The numbers that follow are not calculations or measurements: all are machine-learned estimates of what the specified method would give. Some random noise has been added.

The entry for a pair of adjacent defects in 1L-MoTe₂ comprising an empty Te lattice site and Ag occupying one Te site records the estimated HSE06 association energy (energy released on pairing, with all species neutral) as about 0.3 eV.
The binding energy for neutral pair from neutral constituents (energy released on pairing) that estimated HSE06 assigns to the Hᵢ–Nbᵢ center in c-boron nitride is 1.91 eV.
This section concerns Zn at a site normally held by W and one N atom in place of a host S atom on neighbouring sites in 1L-WS₂, whose pair binding energy (energy of the isolated neutral defects minus that of the neutral pair) in estimated HSE06 is 0.97 eV.
Estimated HSE06 defect-pair binding energy for the 1NN complex of a single Hf adatom with a single Si atom replacing Mo in 1L-MoS₂ (remark: all defects neutral): 2.87 eV.
For Li on Ga's site next to interstitial Mo in β-Ga2O3 (C2/m), we find the estimated HSE06 binding energy (positive if they attract) (between neutral defects) to be 6.9 eV.
Estimated HSE06 | a pair made of fluorine replacing oxygen and iron in an interstitial position in C-type yttria | pair binding energy for neutral pair from neutral constituents (> 0 is attractive) | 0.2 eV
